# Learned estimates of DFT results for known or invented materials (not first-principles results)

At the ML-r2SCAN+U level, CrSrO3 [P4/mbm] shows a hole effective mass in the ab plane of 2.61 mₑ.